cesium lanthanum mercury telluride (CsLaHgTe<sub>3</sub>) (Cmcm, no. 63) / ML-r2SCAN+rVV10 / effective mass of electrons: 0.30 m0
intermetallic Ni<sub>4</sub>ZnAl<sub>3</sub> (Im-3m, no. 229) / ML-r2SCAN / shear modulus μ: 68 GPa
radium calcium tin oxide (RaCaSn<sub>2</sub>O<sub>6</sub>) (I4mm, no. 107) / ML-r2SCANh (remark: without LO-TO splitting) / ω<sub>max</sub>(Γ): 743 cm⁻¹
vanadium carbide (VC<sub>5</sub>) (Cmmm, no. 65) / ML-HSE06 / predicted VBM–CBM gap: 0.00 eV
BeFe on amorphous ZrO2 / ML-r2SCAN (remark: a learned potential made the glass) / work of adhesion W<sub>ad</sub> for rigid separation: 3.05 J m⁻²
sodium protactinium tantalum oxide (NaPa<sub>2</sub>TaO<sub>8</sub>) (P-42m, no. 111) / ML-r2SCAN / formation energy per atom: -3.47 eV/atom
TaN(11-20) [P-62m] on a V<sub>2</sub>O<sub>5</sub>(001) substrate / ML-r2SCAN+rVV10 (remark: this method failed a lab check) / work per unit area to separate the interface into two free surfaces: 0.55 J m⁻²
strontium lanthanum manganese oxide (SrLa<sub>2</sub>MnO<sub>6</sub>) (Pc, no. 7) / ML-r2SCAN+U / predicted VBM–CBM gap: 2.52 eV
a-GaTaON (32.5 at.% Ga, 7.1 at.% Ta, 47.7 at.% O and 12.7 at.% N) / an ML model of a learned potential / density ρ: 5.18 g/cc
a-B<sub>2</sub>O<sub>3</sub>–SiO<sub>2</sub>–K<sub>2</sub>O–Al<sub>2</sub>O<sub>3</sub> (42.9 mol% B<sub>2</sub>O<sub>3</sub>, 31.9 mol% SiO<sub>2</sub>, 16 mol% K<sub>2</sub>O, 9.2 mol% Al<sub>2</sub>O<sub>3</sub>) / ML-r2SCAN+rVV10 (remark: a learned potential made the glass) / Young's modulus: 32.9 GPa
IrAs<sub>3</sub>(110) on a BaCu<sub>2</sub>O<sub>2</sub>(100) substrate / ML-r2SCAN+rVV10 (remark: this method failed a lab check) / work per unit area to separate the interface into two free surfaces: 1.36 J m⁻²
amorphous B0.5P0.5O1.71N0.19 on GaN / ML-r2SCAN with hybrid band edges (remark: a learned potential made the glass; this method failed a lab check) / conduction band step from the semiconductor to the insulator: 4.66 eV
Pm-3m TmIn3(110) on R-3m NaInSe2(01-12) / ML-r2SCAN+rVV10 (remark: this method failed a lab check) / work per unit area to separate the interface into two free surfaces: 1.23 J m⁻²
bilayer HfNBr / ML-r2SCAN+rVV10 (remark: this method failed a lab check) / energy per unit area required to separate the layers: 0.254 J m⁻²
orthorhombic Cl4Na2Ru (Pbam, orthorhombic) / ML-r2SCAN+U / effective mass of electrons: 4.6 m0
strontium chromium nitride (Sr<sub>3</sub>CrN<sub>4</sub>) (Pmn2<sub>1</sub>, no. 31) / ML-r2SCAN / bulk elastic modulus: 74 GPa
rubidium potassium holmium fluoride (Rb<sub>2</sub>KHoF<sub>6</sub>) (Fm-3m, no. 225) / ML-HSE06 / high-frequency dielectric constant: 1.92
In0.1875Ga0.8125As0.625Sb0.375/In0.1875Al0.625Ga0.1875As0.1875Sb0.8125 on In0.875Al0.125As(001) / ML-HSE06 with spin–orbit coupling (remark: this method failed a lab check) / conduction band step from the first layer to the second layer: 0.94 eV
BeZnTeS (P4/nmm, no. 129), (001) slab / ML-r2SCAN+rVV10 / ionisation energy: 5.29 eV
TaSe<sub>3</sub>(001)/Mg<sub>2</sub>GeO<sub>4</sub>(110) Schottky contact / ML-r2SCAN+rVV10 with HSE06 band edges (remark: this method failed a lab check) / n-type Schottky barrier: 1.70 eV
β-Al<sub>1.25</sub>Ga<sub>0.75</sub>O<sub>3</sub>/β-Ga<sub>2</sub>O<sub>3</sub> heterostructure (substrate: β-Al<sub>0.5</sub>Ga<sub>1.5</sub>O<sub>3</sub>(−201)) / an ML model of a dielectric-dependent hybrid with spin–orbit coupling (remark: this method failed a lab check) / conduction band step from the first layer to the second layer: -1.07 eV
intermetallic Sc<sub>4</sub>Mg<sub>3</sub>Rh (P4/mmm, no. 123), migration of the scandium vacancy, path: the easiest / ML-r2SCAN on a learned potential's paths / migration barrier: 0.65 eV
Li<sub>12</sub>La<sub>2</sub>CoAs<sub>6</sub>P<sub>3</sub> (P6<sub>3</sub>mc, no. 186), (11-20) slab / an ML model of the study of adsorption in HSE06 (starting from r2SCAN's structures) / E<sub>ad</sub> of S using HSE06: -1.35 eV
LiCrAs<sub>2</sub>O<sub>7</sub> (C2, no. 5), (111) slab / ML-r2SCAN+U / ionisation energy: 6.59 eV